Crystal & Symmetry & Case & Functional & Remark & Result \\
\hline
film of VPd3 on BeTe(110) & - & - & ML-DFT-r2SCAN & - & interface energy 0.6 J/m² \\
film of Mo3Os on InAlP2(001) & - & - & ML-DFT-r2SCAN & - & interface energy 0.9 J/m² \\
MoP on 4H-SiC(000-1) & - & - & ML-DFT-r2SCAN & - & interface energy 1.6 J/m² \\
SnCa6O8 & Fm-3m, No. 225 & - & ML-DFT-r2SCAN & - & mean linear thermal expansion at 300 K 11 ppm/K \\
URbSbO6 & P41, No. 76 & neutral vacant rubidium site, Rb-rich chemical potentials & ML-DFT-r2SCAN & - & defect formation energy 5.2 eV \\
NiGe(001) [Pnma]/ScVO4(100) [I41/amd] & - & - & ML-r2SCAN+rVV10 with HSE06 band edges & this method failed a lab check & electron barrier 0.3 eV \\
Zn9MnZr2Ba & P4mm, No. 99 & - & ML-DFT-r2SCAN & - & shear modulus 33 GPa \\
CoCa4N & C2/c, No. 15 & - & ML-DFT-r2SCAN & - & predicted band gap 0.0 eV \\